Surrogate-model predictions for real and hypothetical materials:

Within ML-r2SCAN+U, monoclinic Sr2YPtO6 (strontium yttrium platinum oxide) (space group P2_1/c) is found to have a maximum plasma frequency of 1.3 eV. Zr2Ta2GaCuN2 (space group C2/m) was studied in ML-r2SCAN, where its maximum plasma frequency equals 3.4 eV. Within ML-r2SCAN, rhombohedral Ba-Pd-Ag-In compound BaPdAg4In2 (space group R-3m) is found to have a maximum plasma frequency of 6.3 eV. Within ML-r2SCAN+rVV10, hexagonal RbBa3N (rubidium barium nitride) (space group P6_3/mmc) is found to have a maximum plasma frequency of 2.4 eV. Within ML-r2SCAN, orthorhombic Sr2Pt5Ge4 (strontium platinum germanide) (space group Cmce) is found to have a maximum plasma frequency of 3.5 eV. monoclinic Ba-Zn-Sn compound Ba4Zn3Sn2 (space group C2/m) was studied in ML-r2SCAN, where its maximum plasma frequency equals 2.3 eV. Within ML-r2SCAN, orthorhombic LuNb2WC (lutetium niobium tungsten carbide) (space group Imma) is found to have a maximum plasma frequency of 4.6 eV. tetragonal Mn4Al3Si4 (manganese aluminum silicide) (space group I4/mmm) was studied in ML-r2SCAN, where its maximum plasma frequency equals 2.6 eV.